Calculated results with some random noise added

Within approximate hybrid DFT (HSE06), hafnium-site lanthanum neighboring hafnium-site yttrium (LaHf–YHf) in HfO₂ (Pca2₁) is found to have a pair binding energy ((La_Hf-Y_Hf)′′ from La_Hf′ + Y_Hf′, positive if bound) of -0.25 eV.